Estimates from a network trained on simulations for possibly hypothetical materials

Calculations on Ba7SrTe2Pd7O14 [P-1] with ML-r2SCAN+rVV10 yield a hole mass of 4.5 m_e.
Calculations on Cs2SrBr4 [I4/mmm] with ML-r2SCAN+rVV10 yield a hole mass of 3.6 m_e.
Calculations on Ba4CaU3O12 [C2/m] with ML-r2SCAN+U yield a hole mass of 17.1 m_e.
Calculations on Sr16H14K2N6O5 [C2] with ML-r2SCAN+rVV10 yield a hole mass of 10.9 m_e.